Surrogate-model predictions:

## rhombohedral Ti2S3 (titanium sesquisulfide) (space group R-3c, rhombohedral), (0001) surface plane
ML-r2SCAN results
surface energy per unit area: 0.79 J/m^2

## Mn3Ti gate electrode on HfO2
ML-r2SCAN results
remark: a learned potential made the glass; this method failed a lab check
effective gate work function φm,eff: 3.77 eV

## V2Cr2C (space group R-3m)
ML-r2SCAN results
bulk modulus B0: 185 GPa

## Ra2MgPoO6 (space group Cc)
ML-r2SCAN results
high-frequency dielectric constant: 4.56

## cubic ZrPt2Zn (space group Fm-3m, cubic), neutral Zn vacancy defect, Zn-rich limit
ML-r2SCAN results
E_form: 1.29 eV

## Cu2NiO4 (space group I41/amd)
ML-HSE06 results
predicted bandgap: 1.80 eV

## Sr3TmRhO6 (space group R-3c)
ML-r2SCAN results
ε(0): 13.2

## amorphous Ga22As14Ge15Se49
ML-r2SCAN with HSE06's shift results
remark: a learned potential made the glass; this method failed a lab check
predicted Eg (Tauc): 1.32 eV

## monoclinic Ag2S2O7 (silver(I) disulfate) (space group C2/c, monoclinic), (510) surface plane, from the bulk band edges
ML-r2SCAN results
E_vac − E_VBM: 7.10 eV

## orthorhombic Ca3GeS4 (space group Fmm2, orthorhombic)
ML-r2SCAN results
hole eff. mass: 0.43 m_e

## triclinic C18H18N8LiO2 (space group P-1, triclinic)
ML-r2SCAN+rVV10 results
G-modulus: 5.7 GPa

## monoclinic TlO(OH) (space group P21/c, monoclinic)
ML-r2SCAN results
electronic contribution to the dielectric constant from r2SCAN: 5.67

## non-crystalline As24Sb8Te68
ML-r2SCAN+D3 results
remark: a learned potential made the glass
form. energy: 0.10 eV/atom

## monoclinic Ca3Sc2Sn3As8 (space group P21, monoclinic)
ML-PBEsol results
predicted bandgap: 0.27 eV

## hexagonal Pt2Si3 (space group P63/mmc, hexagonal)
ML-r2SCAN results
formation energy from the elements: -0.51 eV/atom

## Ac2N (space group R-3m)
ML-r2SCAN results
G-modulus: 14.5 GPa